# Properties predicted by machine learning

ML-r²SCAN+rVV10 with HSE06 band edges gives Pm-3m YPt3(100) on Pbam PbZrO3(011) (remark: this method failed a lab check) an n-type SBH of 1.21 eV.
ML-r²SCAN+rVV10 with HSE06 band edges predicts that MnGa (001) (P4/mmm)/HgCdTe₂ (100) (P-4m2) [zincblende (110)] (remark: this method failed a lab check) has an n-type SBH of -0.44 eV.
ML-r²SCAN+rVV10 with HSE06 band edges predicts that palladium (110) (Fm-3m)/silver selenate (001) (Fddd) (remark: this method failed a lab check) has an n-type SBH of 0.70 eV.
ML-r²SCAN+rVV10 with HSE06 band edges gives cobalt disilicide (110) (Fm-3m)/indium niobate (110) (P2/c) (remark: this method failed a lab check) an n-type SBH of 1.09 eV.
ML-r²SCAN+rVV10 with HSE06 band edges predicts that palladium (111) (Fm-3m)/Sr₃P₄ (010) (Fdd2) (remark: this method failed a lab check) has an n-type SBH of 0.67 eV.
ML-r²SCAN+rVV10 with HSE06 band edges predicts that carbon (0001) (P6₃/mmc)/aluminum arsenide (110) (F-43m) (remark: this method failed a lab check) has an n-type SBH of 0.83 eV.
ML-r²SCAN+rVV10 with HSE06 band edges gives yttrium dihydride (110) (Fm-3m)/beryllium carbide (111) (Fm-3m) (remark: this method failed a lab check) an n-type SBH of 0.74 eV.
ML-r²SCAN+rVV10 with HSE06 band edges predicts that Ag₃Sn (001) (Pmmn)/RuAl₂ (111) (Fddd), fit 2 (remark: this method failed a lab check) has an n-type SBH of 0.87 eV.
ML-r²SCAN+rVV10 with HSE06 band edges gives pentatitanium trisilicide (0001) (P6₃/mcm)/niobium dioxide (101) (I4₁/a) (remark: this method failed a lab check) an n-type SBH of 0.34 eV.
ML-r²SCAN+rVV10 with HSE06 band edges gives diplatinum silicide (112) (I4/mmm)/SiGe (110) (F-43m) (remark: this method failed a lab check) an n-type SBH of 0.76 eV.
ML-r²SCAN+rVV10 with HSE06 band edges predicts that P63/mmc PtSb(10-10) on Fd-3m C(100), fit 2 (remark: this method failed a lab check) has an n-type SBH of 4.34 eV.
ML-r²SCAN+rVV10 with HSE06 band edges gives Pmmn RuB2(001) on I-4m2 KGa3(112) (remark: this method failed a lab check) an n-type SBH of 0.40 eV.